A fitted model's guesses for possibly hypothetical materials:

formula & space group & case & theory & remark & result \\
\hline
monoclinic Al$_2$Ca$_3$Sb$_4$ & C2/m & - & ML-r2SCAN+rVV10 & - & predicted bandgap energy 0.00 eV \\
Tl5In9Ga6Cl50 & Pmma & - & ML-r2SCAN meta-GGA & - & CBM effective mass 1.59 mₑ \\
monoclinic Hf$_2$Pb$_2$Si$_{11}$O$_{30}$ & C2/m & - & ML-r2SCAN+rVV10 & - & compression modulus 65 GPa \\
orthorhombic Rh$_2$Ni$_5$O$_8$ & Immm & - & ML-r2SCAN+U & - & CBM effective mass 1.04 mₑ \\
Si$_{24.2}$Al$_{14.8}$O$_{41.4}$N$_{19.5}$ glass & - & - & ML-r2SCAN with HSE06's shift & a learned potential made the glass; this method failed a lab check & predicted Tauc-plot optical bandgap 5.48 eV \\
tetragonal CuNdSb$_2$ & P4/nmm & - & ML-r2SCAN+rVV10 & - & heat of formation -0.77 eV per atom \\
monoclinic SnPbKCsBr$_2$Cl$_4$ & P2$_1$/m & - & ML-r2SCAN+rVV10 & - & compression modulus 18.6 GPa \\
HfFeSi & Pnma & - & an ML model of the bands' velocities (r2SCAN, with PBEsol's spin-orbit correction) & - & r2SCAN plasma frequency 1.63 eV \\
Ge$_{36.5}$O$_{44.4}$N$_{19}$ glass & - & - & ML-r2SCAN meta-GGA & a learned potential made the glass & static k value 8.2 \\
monoclinic Pm$_2$Si$_2$O$_7$ & P2$_1$/c & temperature: 300 & ML-r2SCAN meta-GGA & - & average LTC at 300 K excluding isotope scattering, from r2SCAN Boltzmann transport calculations 2.00 W/mK \\
Zr4NiSe6S2 & Fmmm & - & ML-r2SCAN+rVV10 & - & modulus of rigidity (G) 34.9 GPa \\
tetragonal FeSi$_8$PdPt$_8$ & P4mm & - & ML-r2SCAN+rVV10 & - & compression modulus 202 GPa \\
trigonal Hf$_6$N & P$\bar{3}$m1 & - & ML-r2SCAN meta-GGA & - & modulus of rigidity (G) 74 GPa \\
Ga-Ba-O glass (cation ratio Ga:Ba = 94:6) & - & - & ML-r2SCAN with HSE06's shift & a learned potential made the glass; this method failed a lab check & predicted Tauc-plot optical bandgap 3.42 eV \\
rhombohedral AlScMgO$_4$ & R3m & - & ML-r2SCAN meta-GGA & - & m$_h$ 2.92 mₑ \\
aluminum hafnium niobium scandium oxide glass (Al$_{0.5}$Hf$_{0.19}$Nb$_{0.17}$Sc$_{0.14}$O$_{1.765}$) & - & - & ML-r2SCAN+rVV10 & a learned potential made the glass & modulus of elasticity in tension 138 GPa \\